ML estimates (not first-principles results):

| Compound | Symmetry | Method | FM stabilisation energy against the most favourable competing order [meV per magnetic atom] |
|---|---|---|---|
| NiSe$_2$O$_6$F$_2$ | No. 147 | ML-r2SCAN+U | -1 |
| Ni2PtO4 | Cmmm | ML-DFT-HSE06 | -74 |
| Rb$_3$Mn$_2$Co$_4$O$_{15}$ | No. 143 | ML-DFT-PBEsol | -6 |
| Ca$_3$RuS$_5$ | No. 2 | ML-DFT-r2SCAN | -8 |
| Zn$_3$Ni$_7$Be$_2$ | No. 166 | ML-DFT-r2SCAN | 0 |
| Cd8Hg23MnTe32 | I4/mmm | ML-r2SCAN+rVV10 | -2 |
| Nb$_7$InCo | No. 6 | ML-DFT-r2SCAN | -14 |
| GaNb2VO8 | Cm | ML-DFT-r2SCAN | -4 |
| GdMg$_2$Hg | No. 51 | ML-DFT-r2SCAN | -11 |
| MnGe$_3$C$_8$F$_{48}$ | No. 12 | ML-r2SCAN+rVV10 | 0 |
| MgMnScO4 | P43 | ML-r2SCAN+U | -7 |
| CaMn$_2$Ge$_4$O$_{12}$ | No. 2 | ML-r2SCAN+U+rVV10 | -4 |
| Na5PuO5 | C2/m | ML-DFT-r2SCAN | -2 |
| FeCo$_2$Ni$_2$Ge | No. 123 | ML-DFT-r2SCAN | 18 |
| MnTeO3 | Pc | ML-r2SCAN+U | -17 |
| Fe7AlF2 | Fm-3m | ML-DFT-r2SCAN | 43 |